Estimates, from a fitted model

Table. ML-estimated elastic stiffness c_12 [GPa].
Ho₃Xe: 24.5
Sr₀.₈Zr₀.₂: 12.5
Be₀.₉Zn₀.₁: 20.6
W₀.₈₆Pt₀.₁₄: 190
Nb0.96Pt0.04: 140
Cs₂CuCl₀.₅₈Br₃.₄₂: 8.1
CaHF (calcium hydride fluoride): 38.5
MnCrPd: 79
Nb0.1Mo0.9 (space group Im-3m): 157
KCdH3: 16.1
F₂: 3.57
TiGe: 92
Mn0.51Zn0.49O: 112
Fe₂.₃Ge₁.₇: 84
Br₆PtRb₂ (space group Fm-3m, cubic): 10.2
Mo3Ni: 168